Learned estimates of DFT results for real and hypothetical materials.

[ML-HSE06] Sc4AuCBi (space group Cmcm, orthorhombic): estimated band gap = 0.00 eV
[ML-DD-RSH-CAM with spin-orbit coupling] HgAl2GeAs4 (space group I-4, tetragonal): estimated band gap = 1.17 eV